Estimated by a model fitted to DFT

periclase (MgO), Be_i interstitial beside silver substituting for magnesium by ML-estimated HSE06 => neutral-state association energy 3.83 eV
C-type Sc2O3, Sr_Sc substitution paired with a Zr atom occupying a Sc site by surrogate HSE06 => complex binding energy, Sr_Sc(-1) + Zr_Sc(-1) → Sr_Sc–Zr_Sc(-2) -0.08 eV